Machine-learning estimates for possibly hypothetical materials (not first-principles results).

With ML-r2SCAN+rVV10, we obtain for the (110) face of C5H8OBa2F4 [C2/c] a surface energy γ of 0.4 J/m².